Estimates for ideal, clean interfaces

{"formula": "Ca(001) deposited on Ta-terminated Ta2B(001) (CuAl2 type)", "xc": "ML-estimated r²SCAN+rVV10", "remark": "this method has passed no lab check, and failed one on pairs that react", "work of separation [J/m²]": 2.05}
{"formula": "hexagonal Ti2GaC(0001)/hexagonal HfB2(10-11)", "xc": "ML-estimated r²SCAN+rVV10", "work of separation [J/m²]": 4.23}